Estimates, from a fitted model

Specification: ML-estimated ΔH_f of UGe₂O₆, -2.51 eV/atom